Predictions of a model fitted to DFT for materials that may not exist (not first-principles results):

| formula | symmetry | system | functional | remark | result |
|---|---|---|---|---|---|
| fcc Co (100) on a Sr₂Ta₂O₇ (010) substrate | - | - | ML-r²SCAN+rVV10 with HSE06 band edges | this method failed a lab check | Schottky barrier to the conduction band 0.04 eV |
| amorphous In44Ga36As20 oxide | - | - | ML-r²SCAN+rVV10 | a learned potential made the glass | tensile modulus 100 GPa |
| amorphous Ge7Sb14Se79 | - | - | ML-r²SCAN+rVV10 | a learned potential made the glass | mass per unit volume 4.59 g/cm^3 |
| AlAsTe | Pm | - | ML-r²SCAN+rVV10 | - | incompressibility 24.1 GPa |
| Ru₃Pt/a-HfO₂ | - | - | ML-r2SCAN meta-GGA | a learned potential made the glass; this method failed a lab check | eWF 4.57 eV |
| ZrBi on AlGaN2(000-1) | - | - | ML-r2SCAN meta-GGA | - | interface energy per unit area 0.48 J/m^2 |
| AlInAs₂ (001) [zincblende (100)]/CdAs₂ (100) stack | - | - | ML-r²SCAN+rVV10 | this method failed a lab check | separation work 0.83 J/m^2 |
| ML PtS₂ supported on IrTe₂ | - | - | ML-r²SCAN+rVV10 with HSE06 band edges | this method failed a lab check | Schottky barrier to the conduction band 0.86 eV |
| Rb₃NaRe₆(ON)₆S₈ | Pmna | - | ML-HSE06 hybrid DFT | - | predicted electronic band gap 2.60 eV |
| RbPuSnSe₃ | P2₁/m | - | ML-r²SCAN and r²SCAN+rVV10 | - | low-frequency dielectric constant 13.5 |
| Na₂ScInO₄ | R-3m | antisite In on the Na sublattice | ML-r²SCAN with HSE06 band edges | further charges may be stable | (+1/0) CTL above the VBM 3.69 eV |
| MgAg₂Ga | Fm-3m | - | ML-r2SCAN meta-GGA | - | incompressibility 85 GPa |